Y7Hf4C4 [Immm], neutral Y vacancy, Y-rich
functional: ML-r²SCAN
defect formation energy: 2.75 eV